ML estimates (not calculations).

formula  symmetry  theory  limiting efficiency of a 0.5-micrometre-thick solar cell based on the direct absorption spectrum [%]
CsLaGeS$_{4}$  P2$_{1}$/m, monoclinic  ML-r2SCAN+rVV10 shifted to the HSE06 gap  0.6
NaBiMoO$_{4}$(SO$_{4}$)  I$\bar{4}$, tetragonal  ML-r2SCAN shifted to the HSE06 gap + spin-orbit coupling  0.0
manganese palladium oxide (MnPdO$_{4}$)  P2$_{1}$2$_{1}$2, orthorhombic  ML-r2SCAN+U shifted to the HSE06 gap  24.4
francium thallium chloride (Fr$_{2}$Tl$_{3}$Cl$_{5}$)  C2/m, monoclinic  ML-r2SCAN+rVV10 shifted to the HSE06 gap  0.2
plutonium gallium rhodium oxide (PuGaRhO$_{6}$)  C2/c, monoclinic  ML-r2SCAN shifted to the HSE06 gap  29.6
LaCrO4F  C2/m  ML-r2SCAN shifted to the HSE06 gap  0.2
yttrium lutetium tungsten oxide (Y$_{2}$Lu$_{2}$W$_{4}$O$_{17}$)  P2$_{1}$2$_{1}$2$_{1}$, orthorhombic  ML-r2SCAN shifted to the HSE06 gap  20.6
C$_{20}$H$_{10}$Bi$_{2}$O$_{18}$  P$\bar{1}$, triclinic  ML-r2SCAN+rVV10 shifted to the HSE06 gap  0.2
barium indium telluride (BaInTe$_{3}$)  P2$_{1}$2$_{1}$2$_{1}$, orthorhombic  ML-r2SCAN+rVV10 shifted to the HSE06 gap  25.6
zinc nickel chromium oxide (Zn$_{5}$Ni$_{24}$CrO$_{30}$)  C2/m, monoclinic  ML-r2SCAN+U shifted to the HSE06 gap  6.4
WCo(CO$_{3}$)$_{2}$  R$\bar{3}$, rhombohedral  ML-r2SCAN+U shifted to the HSE06 gap  1.7
cesium potassium tungsten oxide (CsKWO$_{4}$)  I$\bar{4}$m2, tetragonal  ML-r2SCAN shifted to the HSE06 gap  0.0
copper niobium oxide (Cu$_{3}$Nb$_{2}$O$_{8}$)  P$\bar{1}$, triclinic  ML-r2SCAN shifted to the HSE06 gap  1.2
ErCuO2  R-3m  ML-r2SCAN+rVV10 shifted to the HSE06 gap  0.0
cesium lithium tin selenide (CsLiSnSe$_{3}$)  P2$_{1}$/m, monoclinic  ML-r2SCAN+rVV10 shifted to the HSE06 gap  19.9
Ca2Bi2Se2S3  P-3m1  ML-r2SCAN shifted to the HSE06 gap + spin-orbit coupling  23.8
tin platinum protactinium oxide (SnPtPa$_{2}$O$_{8}$)  Cmmm, orthorhombic  ML-r2SCAN shifted to the HSE06 gap  3.9
GeMo$_{31}$S$_{64}$  P$\bar{6}$m2, hexagonal  ML-r2SCAN shifted to the HSE06 gap + spin-orbit coupling  16.1
tin aluminum tungsten oxide (Sn$_{2}$AlWO$_{6}$)  P2$_{1}$/c, monoclinic  ML-r2SCAN+U shifted to the HSE06 gap  20.8
mercury aluminum selenide (Hg$_{2}$Al$_{2}$Se$_{5}$)  P$\bar{3}$m1, trigonal  ML-r2SCAN+rVV10 shifted to the HSE06 gap  19.5
barium tin oxide (Ba$_{5}$Sn$_{2}$O$_{9}$)  I4/mmm, tetragonal  ML-r2SCAN shifted to the HSE06 gap  0.0
In(FeH3)F3  Aem2  ML-r2SCAN+rVV10 shifted to the HSE06 gap  3.3
aluminium niobate  P2/c, monoclinic  ML-r2SCAN shifted to the HSE06 gap  0.0
CeSe₂Cl₂  No. 12  ML-r2SCAN+rVV10 shifted to the HSE06 gap  27.4